Surrogate-model predictions

| Crystal | Space group | Case | Method | Remark | Result |
|---|---|---|---|---|---|
| 4H-SiC | - | As substituting for Si and the Ag_C substitutional defect side by side | ML-predicted HSE06 | shallow levels aren't counted | energy of the 0/-1 transition above the valence band top 1.7 eV |
| monoclinic HfO2 | - | Mo on the Hf sublattice paired with Re substituting for Hf at nearest-neighbour distance | ML-estimated HSE06 | shallow levels aren't counted | E(+4/+3) − E_VBM 2.1 eV |
| alpha-quartz SiO2 | - | complex of iron replacing a silicon atom and yttrium on the silicon site | surrogate HSE06 | shallow levels aren't counted | position of the +2/+1 level above the VBM 0.19 eV |
| zinc-blende GaSb | F-43m | O on Sb's site next to interstitial vanadium (V, which isn't a vacancy) | ML-estimated HSE06 hybrid DFT | shallow levels aren't counted | trap level E_t − E_v (0/−1) 0.7 eV |
| diamond | - | complex of boron in place of one carbon atom and an extra, interstitial beryllium atom | surrogate HSE06 | shallow levels aren't counted | 0/-1 thermodynamic level (from VBM) 4.83 eV |
| β-Si3N4 | - | Ca on Si's site next to Ga on N's site | ML-HSE06 | shallow levels aren't counted | thermodynamic +2/+1 level above the valence band 1.27 eV |
| Hf0.5Zr0.5O2 in hafnia's polar orthorhombic form, with Hf and Zr in alternate (001) planes | - | S_O-Be_i complex | ML-predicted HSE06 | shallow levels aren't counted | +2/0 charge-state transition energy above the VBM 4.29 eV |
| θ-Al2O3 | - | Cl_i-Cr_i complex | ML-predicted HSE06 | shallow levels aren't counted | energy of the +2/+1 transition above the valence band top 2.39 eV |